Surrogate-model predictions

ML-r2SCAN+rVV10 run on Pt(001) on top of BeO(10−10) (remark: this method failed a lab check: a work of adhesion's change between two substrates) finished: ideal work of separation (W_sep) = 0.86 J m-2